Estimates for ideal, clean interfaces

crystal & method & remark & result \\
\hline
P63/mcm Nb5N6(10-10) on Fm-3m Ag(100) & estimated r2SCAN+rVV10 & - & ideal work of separation (W_sep) 2.24 J/m² \\
Pm-3m NdCd(111) on P63/mmc Be(10-11) & estimated r2SCAN+rVV10 & - & ideal work of separation (W_sep) 2.2 J/m² \\
film of cubic YH2(111) on hexagonal AuSn(0001) & estimated r2SCAN+rVV10 & - & ideal work of separation (W_sep) 1.96 J/m² \\
film of Os(0001) on TiAl-terminated Ti3AlN(001) & estimated r2SCAN+rVV10 & this method has passed no lab check, and failed one on pairs that react & separation work 4.76 J/m² \\